# Approximate values from a learned model for materials that may not exist

According to ML-r²SCAN, Al2Hf3N5 (P63/mmc) has a bulk modulus of 255 GPa.
According to ML-r²SCAN+rVV10, KLa₄InTe₄ (P2/m) has a bulk modulus of 41 GPa.